Surrogate-model predictions

[ML-predicted HSE06] α-quartz SiO2, complex of arsenic replacing a silicon atom and a Be_i interstitial: neutral complex dissociation energy = 2.7 eV
[ML-estimated HSE06] silicon, interstitial Cu next to interstitial Ni: binding energy of the neutral pair = 0.18 eV
[ML-estimated HSE06] wurtzite ZnO, Ca_Zn-Te_O pair: binding energy (positive if they attract) (Ca_Zn(0) + Te_O(+2) + h⁺ → Ca_Zn–Te_O(+3)) = 0.39 eV
[ML-estimated HSE06] diamond-cubic Ge, As substituting for Ge as a nearest neighbour of Be occupying one Ge site: binding energy (attraction positive) for As_Ge(+1) + Be_Ge(-2) → As_Ge–Be_Ge(-1) = 0.74 eV
[ML-HSE06] SiGe, ordered as zinc blende (the real alloy is random), sulfur substituting for silicon paired with a silicon vacancy: energy released by the reaction S_Si(0) + v_Si(-1) → S_Si–v_Si(-1) = 1.37 eV
[surrogate HSE06] zinc-blende SiC, single Nb atom replacing Si as a nearest neighbour of Se at a site normally held by Si: reaction energy gain for Nb_Si(0) + Se_Si(+1) + e⁻ → Nb_Si–Se_Si(0) = 0.65 eV
[estimated HSE06] wurtzite GaN, one F atom in place of a host N atom as a nearest neighbour of an interstitial Na atom: complex binding energy for total charge +1 = 0.44 eV
[ML-predicted HSE06] bulk 2H-WSe2, vacancy on the Se site next to a K_i interstitial: binding energy (positive if they attract) (v_Se(-1) + K_i(+1) → v_Se–K_i(0)) = 0.85 eV
[surrogate HSE06] monoclinic HfO2, H_i interstitial next to a Mn interstitial: binding energy of the complex formed via H_i(+1) + Mn_i(-1) → H_i–Mn_i(0) = 1.15 eV
[estimated HSE06] bixbyite In2O3, substitutional Sc on the In site as a nearest neighbour of Cl occupying one O site: defect-pair binding energy for Cl_O(+1) + Sc_In(0) → Cl_O–Sc_In(+1) = 0.1 eV
[surrogate HSE06] HfZrO4 in Pc, Na-on-Zr substitution next to O occupying one Zr site, an ordered alloy: binding energy (positive if they attract) (Fermi level at the host's own trapped hole's level) = 0.7 eV
[ML-estimated HSE06] bulk 2H-MoS2, As substituting for S and Li at a site normally held by Mo on neighbouring sites: reaction energy gain for As_S(-1) + Li_Mo(-2) → As_S–Li_Mo(-3) = -0.16 eV
[estimated HSE06] monoclinic Ga2O3, As_Ga-Nb_Ga complex: Fermi-level-dependent binding energy at the host's own trapped hole's level = -1.18 eV
[ML-HSE06] zinc-blende GaAs in F-43m, complex of a Si atom occupying an As site and a Li interstitial: binding energy (positive if they attract) (Si_As(-1) + Li_i(+1) → Si_As–Li_i(0)) = 0.37 eV
[ML-predicted HSE06] β-Si3N4, B on Si's site next to C on Si's site: fixed-charge binding energy (q = -2) = -0.15 eV
[ML-predicted HSE06] orthorhombic Si2N2O, Hf on Si's site next to N on O's site: defect-pair binding energy for Hf_Si(0) + N_O(0) → Hf_Si–N_O(0) = -0.1 eV
[surrogate HSE06] cubic Sc2O3 in Ia-3, Be on Sc's site next to Na on Sc's site: energy lowering upon pairing, Be_Sc(+1) + Na_Sc(0) → Be_Sc–Na_Sc(+1) = 1.42 eV
[ML-estimated HSE06] wurtzite BeO, Ti on the Be sublattice with N substituting for O as its nearest neighbour: association energy for N_O(-1) + Ti_Be(+2) → N_O–Ti_Be(+1) = 2.97 eV
[ML-HSE06] zinc-blende ZnS, vanadium in an interstitial position next to a chlorine-for-sulfur substitution: binding energy of the complex (positive means attraction) for Cl_S¹⁺ + vanadium_i⁰ -> (Cl_S–vanadium_i)¹⁺ = 0.29 eV
[ML-estimated HSE06] diamond, extra Ni atom between lattice sites in the first coordination shell of C at an interstitial site: energy lowering upon pairing, C_i(0) + Ni_i(0) → C_i–Ni_i(0) = 3.05 eV
[estimated HSE06] zinc-blende GaP, nearest-neighbour pair of the Hf_Ga substitutional defect and the Ga vacancy: energy released by the reaction Hf_Ga(+1) + v_Ga(-2) → Hf_Ga–v_Ga(-1) = 0.97 eV
[ML-HSE06] sapphire (Al2O3), Cl_O-C_i complex: association energy for Cl_O(+1) + C_i(+4) → Cl_O–C_i(+5) = -1.29 eV
[surrogate HSE06] wurtzite AlN in P63mc, nearest-neighbour configuration of W substituting for Al and the B-on-Al substitution: equilibrium binding energy at mid-gap = 0.31 eV
[ML-HSE06] anatase TiO2, Si_Ti-Zr_Ti complex: binding energy for E_F pinned at the host's own trapped hole's level = 0.05 eV
[ML-estimated HSE06] hafnon, HfSiO4, vacancy of Hf next to interstitial C: fixed-charge binding energy (q = -3) = 4.06 eV
[ML-estimated HSE06] quartz-type GeO2, Cu occupying one Ge site directly beside Sr occupying one Ge site: charge-conserving binding energy for Cu_Ge(-1) + Sr_Ge(-1) → Cu_Ge–Sr_Ge(-2) = 1.03 eV
[ML-predicted HSE06] litharge-type SnO, interstitial Cu adjacent to an interstitial Sn atom: charge-conserving binding energy for Cu_i(+1) + Sn_i(0) → Cu_i–Sn_i(+1) = 0.31 eV
[surrogate HSE06] rock-salt MgO, Al_Mg-Re_Mg pair: neutral complex dissociation energy = 1.22 eV
[estimated HSE06] sphalerite ZnSe, complex of B in place of one Zn atom and a Ge_Zn substitution: binding energy, neutral complex from neutral partners = 0.4 eV